Surrogate-model predictions

| formula | functional | W$_{sep}$ [J/m²] |
|---|---|---|
| F$\bar{4}$3m GaN (110) on a P2$_1$/c Ag$_2$SiS$_3$ (001) substrate | surrogate r2SCAN+rVV10 | 0.67 |